A fitted model's guesses for possibly hypothetical materials (not calculations)

compound	symmetry	system	method	result
Al<sub>4</sub>Cu<sub>3</sub>Sr (112)	I4/mmm, no. 139	-	ML-RPBE	adsorption energy of CH<sub>3</sub> calculated with the RPBE functional 0.4 eV
Sc<sub>2</sub>AlSi<sub>2</sub> (01-11)	P-3m1, no. 164	-	an ML model of the study of adsorption in HSE06+D4 (starting from r2SCAN's structures)	adsorption energy ΔE_H calculated with HSE06+D4 -0.6 eV
ZrSi<sub>2</sub> (11-21)	P6<sub>2</sub>22, no. 180	-	ML-r²SCAN	r2SCAN-calculated hydrogen adsorption energy ΔE_H -0.5 eV
Zr<sub>2</sub>SiAuSn<sub>2</sub> (10-12)	P3m1, no. 156	-	ML-RPBE	nitrogen adsorption energy calculated with the RPBE functional -1.0 eV
AgGaSe<sub>2</sub> (110)	I-42d, no. 122	-	ML-r²SCAN	r2SCAN-calculated hydrogen adsorption energy ΔE_H 0.7 eV
Hf<sub>4</sub>ZrMn<sub>5</sub>Zn<sub>3</sub>Se<sub>8</sub> (001)	I4/mmm, no. 139	-	ML-RPBE	hydrogen adsorption energy calculated with the RPBE functional 0.4 eV
BaCuSi<sub>4</sub>O<sub>10</sub> (100)	P4/ncc, no. 130	-	ML-RPBE	adsorption energy of CO calculated with the RPBE functional -0.5 eV
Nb<sub>4</sub>C<sub>3</sub>O<sub>2</sub> (11-20)	R3m, no. 160	-	an ML model of the study of adsorption in HSE06 (starting from r2SCAN's structures)	OH adsorption energy (HSE06) -1.7 eV
SrZn<sub>2</sub>O<sub>4</sub> (011)	Fmmm, no. 69	-	ML-RPBE	carbon adsorption energy calculated with the RPBE functional 3.6 eV
VCoRuRh (103)	Pmmm, no. 47	-	ML-BEEF-vdW, on RPBE's structures	BEEF-vdW-computed energy of adsorption for OH -1.0 eV
ZrFe2In	Pmma	(001) surface	ML-RPBE	adsorption energy of COOH calculated with the RPBE functional -0.8 eV
Gd<sub>3</sub>InS<sub>6</sub> (010)	Pnnm, no. 58	-	an ML model of the study of adsorption in HSE06 (starting from r2SCAN+rVV10's structures)	HSE06-calculated sulfur adsorption energy ΔE_S -0.3 eV
HfZrRu2	Fm-3m	(111) surface	ML-RPBE	hydrogen adsorption energy calculated with the RPBE functional -0.8 eV
Zr<sub>2</sub>Si<sub>7</sub>Ca (001)	C2/m, no. 12	-	ML-RPBE	hydrogen adsorption energy calculated with the RPBE functional -0.2 eV
CaCoGa<sub>3</sub> (105)	I4mm, no. 107	-	ML-RPBE	adsorption energy of CH<sub>3</sub> calculated with the RPBE functional 0.7 eV
S2GaTe4	R-3m	(0001) surface	ML-RPBE	adsorption energy of CO calculated with the RPBE functional 0.1 eV
Nd<sub>3</sub>FeO<sub>6</sub> (110)	Cmc2<sub>1</sub>, no. 36	-	an ML model of the study of adsorption in HSE06+D4 (starting from r2SCAN+rVV10's structures)	adsorption energy ΔE_O calculated with HSE06+D4 2.4 eV
S<sub>4</sub>SiSe<sub>7</sub> (0001)	P-3m1, no. 164	-	an ML model of the study of adsorption in HSE06+D4 (starting from r2SCAN's structures)	HSE06-D4 adsorption energy of OH 1.3 eV
Tb<sub>2</sub>Fe<sub>3</sub>Sc (0001)	R-3m, no. 166	-	ML-r²SCAN	HCOO adsorption energy (r2SCAN) -3.9 eV
Ru6CuP4	P-6m2	(0001) surface	ML-r²SCAN	r2SCAN-calculated hydrogen adsorption energy ΔE_H -0.7 eV
Ba6IrPd2	Pnnm	(012) surface	ML-RPBE	nitrogen adsorption energy calculated with the RPBE functional -0.2 eV
Ca<sub>2</sub>Pd<sub>2</sub>Co (001)	P4/mbm, no. 127	-	ML-RPBE	adsorption energy of CO calculated with the RPBE functional -1.1 eV
SrGa<sub>2</sub>Cl<sub>8</sub> (20-1)	P2/c, no. 13	-	ML-r²SCAN	r2SCAN-calculated hydrogen adsorption energy ΔE_H 1.6 eV
Na<sub>3</sub>Mn<sub>2</sub>NpS<sub>6</sub> (91-1)	C2/m, no. 12	-	ML-r²SCAN	r2SCAN-calculated oxygen adsorption energy ΔE_O 0.9 eV
MnCo<sub>6</sub>Al (112)	P4/mmm, no. 123	-	ML-RPBE	adsorption energy of OOH calculated with the RPBE functional 2.9 eV
Ta<sub>2</sub>V<sub>6</sub>TeO<sub>22</sub> (210)	P-4m2, no. 115	-	an ML model of the study of adsorption in HSE06+D4 (starting from r2SCAN+rVV10's structures)	adsorption energy ΔE_H calculated with HSE06+D4 -1.4 eV
Ag<sub>2</sub>InS<sub>3</sub> (100)	Fdd2, no. 43	-	ML-RPBE	sulfur adsorption energy calculated with the RPBE functional 0.6 eV
HfIn<sub>4</sub>Au (111)	F-43m, no. 216	-	ML-r²SCAN	r2SCAN-calculated hydrogen adsorption energy ΔE_H -0.2 eV
NdGd6Zn28	P-3m1	(01-12) surface	ML-r²SCAN	NH<sub>3</sub> adsorption energy (r2SCAN) -1.1 eV
SmPd4Al	F-43m	(100) face	an ML model of the study of adsorption in HSE06 (starting from r2SCAN's structures)	HSE06-calculated sulfur adsorption energy ΔE_S -2.2 eV
LiSn	P-3	(01-12) surface	ML-r²SCAN	CO adsorption energy (r2SCAN) -0.6 eV
Al<sub>3</sub>GaSb<sub>4</sub> (100)	P-43m, no. 215	-	an ML model of the study of adsorption in HSE06 (starting from r2SCAN's structures)	OH adsorption energy (HSE06) -0.9 eV